* Co(0001)/1L Bi2Se3 contact: ML-r2SCAN+rVV10 unrelaxed separation energy per unit area 1.9 J m⁻²
* monoclinic Ba4Sr2Sn3W3O18 (Pm, monoclinic): ML-r²SCAN B_0 85 GPa
* Ga0.1Ge0.21Si0.37S0.32 glass: ML-HSE (remark: a learned potential made the glass) predicted electronic gap not counting tail states 2.0 eV
* orthorhombic CuB5O7F3 (Cmc21, orthorhombic): ML-HSE ion-clamped dielectric constant 2.3
* amorphous As50Sb13S37: ML-r2SCAN+D3 (remark: a learned potential made the glass) form. energy 0.0 eV atom⁻¹
* Ag(111) on B-terminated MgB2(0001): ML-r2SCAN+rVV10 (remark: this method failed a lab check) separation work 2.7 J m⁻²
* tetragonal HfSnAs (P4/nmm, tetragonal): ML-r2SCAN, quasi-harmonic to first order mean linear thermal expansion coefficient at 300 K from r2SCAN 11 ppm/°C
* crystalline IrC in contact with a-HfO2: ML-r²SCAN (remark: a learned potential made the glass) unrelaxed interfacial separation energy per unit area 1.9 J m⁻²
* SiZrOxNy glass (Si:Zr = 92:8, O:N = 22:78): ML-r2SCAN+rVV10 (remark: a learned potential made the glass) Young's modulus of elasticity 210 GPa
* Cd(0001) on LiGaO2(010): ML-r2SCAN+rVV10 with HSE06 band edges barrier height Φ_Bn 1.5 eV
* Ba5In4 (Pnma), (100) surface: ML-r2SCAN+rVV10 work function 2.4 eV
* CuPd(110) on Zr-terminated CaZrO3(010): ML-r2SCAN+rVV10 (remark: this method failed a lab check) separation work 1.4 J m⁻²
* crystalline Hf3VN4 in contact with a-ZrO2: ML-r²SCAN (remark: a learned potential made the glass) unrelaxed interfacial separation energy per unit area 2.9 J m⁻²
* cubic PuRu2 (Fd-3m, cubic): ML-r²SCAN shear modulus of elasticity 24 GPa
* orthorhombic ScPdSn (Pnma, orthorhombic), Sn_Pd–Pd_Sn double antisite, charge: 0: ML-r²SCAN total energy change on exchanging the positions of two nearby atoms 1.5 eV
* C8H2ClIN2S2Si2 (Pc): ML-r2SCAN+rVV10 CBM effective mass 4 m₀
* Al0.48La0.37Hf0.15O1.575 glass: ML-r2SCAN with HSE06's shift (remark: a learned potential made the glass; this method failed a lab check) predicted Tauc band gap 5.8 eV
* Ge0.52As0.14Te0.08Se0.26 glass: ML-r2SCAN+rVV10 (remark: a learned potential made the glass) energy of formation from the elements 0.0 eV atom⁻¹
* orthorhombic CaNdAlO4 (Cmcm, orthorhombic): ML-r²SCAN hole effective mass 1.5 m₀
* orthorhombic AgBiTeF2 (Cmcm, orthorhombic): ML-r²SCAN hole effective mass 0.8 m₀
* W/AlAs(001) interface: ML-r²SCAN interface energy E_int 2.2 J m⁻²
* Zr0.59Ta0.36Hf0.05O2.18 glass: ML-r2SCAN+rVV10 (remark: a learned potential made the glass) energy of formation from the elements -3.4 eV atom⁻¹
* rhombohedral CaAg4As2(0001) slab (R-3m, rhombohedral): ML-r²SCAN work function 3.8 eV
* Fe2SiNi2W2O12 (C2): ML-r2SCAN+U shear modulus of elasticity 65 GPa
* Ti3MgSi8 (P2/c), (010) surface: ML-r²SCAN work function 4.1 eV
* tetragonal BaGe2P2 (P42mc, tetragonal), Se_{P} center: ML-r2SCAN with HSE06 band edges (remark: further charges may be stable) ε(0/+) − E_v 1.2 eV
* orthorhombic Mo8B11 (Cmcm, orthorhombic): ML-r²SCAN shear modulus of elasticity 200 GPa
* monolayer HfS2 on PdBi2: ML-r2SCAN+rVV10 with HSE06 band edges (remark: this method failed a lab check) barrier height Φ_Bn 0.2 eV
* Zr3Tc in contact with a-HfO2: ML-r²SCAN (remark: a learned potential made the glass) unrelaxed interfacial separation energy per unit area 3.5 J m⁻²
* monoclinic Pt4Cu3 (C2/m, monoclinic), Cu_Pt–Pt_Cu double antisite, charge: 0: ML-r²SCAN total energy change on exchanging the positions of two nearby atoms 0.0 eV
* orthorhombic Mg2NbN3(110) slab (Cmc21, orthorhombic), from the bulk band edges: ML-HSE valence band maximum below the vacuum level 5.3 eV
* triclinic C8H7N9O8(1-11) slab (P-1, triclinic): ML-r2SCAN+U γ_surf 0.1 J m⁻²